# Neural-network predictions for known or invented materials (not simulated directly)

Within ML-r²SCAN+rVV10, I-42d CuPN2(110) on I41/a BaWO4(001) (remark: this method failed a lab check) is found to have a work of separation (WoS) of 1.01 J/m².

Within ML-r²SCAN and r²SCAN+rVV10, Na6HCl5 in C2/m, #12 is found to have a static ε_r of 5.95.